{"compound": "Pd4Cu5Ge", "space_group": "P-1", "method": "ML-r²SCAN", "intraband plasma frequency [eV]": 5.20}
{"compound": "Nb₃CoSi₂Ni₉Ge₂", "space_group": "Cmmm", "method": "ML-r²SCAN", "intraband plasma frequency [eV]": 2.31}
{"compound": "Ca₃Mg₂₆Np₂Sn₂", "space_group": "P2", "method": "ML-r²SCAN", "intraband plasma frequency [eV]": 2.26}
{"compound": "La₁₀Ge₆AsN", "space_group": "P3̄m1", "method": "ML-r²SCAN", "intraband plasma frequency [eV]": 0.82}
{"compound": "TaC", "space_group": "I4/mmm", "method": "ML-r²SCAN", "intraband plasma frequency [eV]": 7.84}
{"compound": "Pa₃O₈", "space_group": "P6̄2m", "method": "ML-r²SCAN", "intraband plasma frequency [eV]": 1.23}
{"compound": "MoPd₄Pt₅", "space_group": "P4/mmm", "method": "ML-r²SCAN", "intraband plasma frequency [eV]": 5.70}
{"compound": "Fe5VRh6", "space_group": "R32", "method": "ML-r²SCAN", "intraband plasma frequency [eV]": 3.46}
{"compound": "ScAgGa", "space_group": "P63/mmc", "method": "ML-r²SCAN", "intraband plasma frequency [eV]": 5.01}
{"compound": "Ru₅Pd₂", "space_group": "P1̄", "method": "ML-r²SCAN", "intraband plasma frequency [eV]": 4.74}
{"compound": "CaSc3Zn36Ge2Pt2", "space_group": "P-31m", "method": "ML-r²SCAN", "intraband plasma frequency [eV]": 3.73}
{"compound": "Cu₃SnO₄", "space_group": "P1", "method": "ML-r²SCAN", "intraband plasma frequency [eV]": 0.59}
{"compound": "Al5Ni3Ag12Au10", "space_group": "C2", "method": "ML-r²SCAN", "intraband plasma frequency [eV]": 5.03}
{"compound": "Mo₄Cr₅", "space_group": "I4/mmm", "method": "ML-r²SCAN", "intraband plasma frequency [eV]": 3.54}
{"compound": "V₃W₄Mo", "space_group": "P4/mmm", "method": "ML-r²SCAN", "intraband plasma frequency [eV]": 6.99}
{"compound": "MgAlGe", "space_group": "Pnma", "method": "ML-r²SCAN", "intraband plasma frequency [eV]": 5.48}
{"compound": "Fe₄Ni₃Pt₄", "space_group": "Immm", "method": "ML-r²SCAN", "intraband plasma frequency [eV]": 5.10}
{"compound": "Co₂IrRh", "space_group": "Fm3̄m", "method": "ML-r²SCAN", "intraband plasma frequency [eV]": 6.15}
{"compound": "Li₃PdP₈", "space_group": "Pmm2", "method": "ML-r²SCAN", "intraband plasma frequency [eV]": 2.89}
{"compound": "LaNb₂Sn", "space_group": "Cmcm", "method": "ML-r²SCAN", "Drude plasma frequency calculated with r2SCAN [eV]": 2.99}
{"compound": "Sr₂Pt₄P₃Ba", "space_group": "P4̄m2", "method": "ML-r²SCAN", "intraband plasma frequency [eV]": 3.55}
{"compound": "CoGe4", "space_group": "P3121", "method": "ML-r²SCAN", "intraband plasma frequency [eV]": 1.94}
{"compound": "Sc₇Zn", "space_group": "I4̄3m", "method": "ML-r²SCAN", "intraband plasma frequency [eV]": 1.36}
{"compound": "Sr₂LaPtO₆", "space_group": "P2₁/c", "method": "ML-r²SCAN", "intraband plasma frequency [eV]": 0.85}